C6N4 in P2_1/c
functional: ML-DFT (r2SCAN)
mh*: 4.6 m_0

Cs3BiSe4 in Pnma
functional: ML-DFT (PBEsol)
heat of formation: -0.83 eV per atom